ML estimates for known or invented materials (not first-principles results):

Sc2Te3 in Fddd, (100) surface
functional: an ML model of the study of adsorption in HSE06+D4 (starting from r2SCAN+rVV10's structures)
ΔE_ads of H (HSE06-D4): 0.7 eV

Cd1 Pt1 Ru2 (101) surface in P4/mmm, #123
functional: an ML model of the study of adsorption in HSE06 (starting from r2SCAN's structures)
CO adsorption energy (HSE06): -2.2 eV

As3 Fe1 Mn3 Ti2 (011) surface in Amm2, #38
functional: ML-RPBE
ΔE_H (RPBE): -0.7 eV

Co1 P1 Pd5 Rh3 Ta1 (112) surface in P4/mmm, #123
functional: ML-RPBE
ΔE_O (RPBE): -0.4 eV